Machine-learning estimates, not calculations

crystal, functional, interface separation energy [J/m²]
hexagonal Nb₂AlC (0001) on hexagonal Co (0001), surrogate r2SCAN+rVV10, 5.07
P-43m Cu3TaSe4(110) on Fm-3m NaCl(100), surrogate r2SCAN+rVV10, 0.36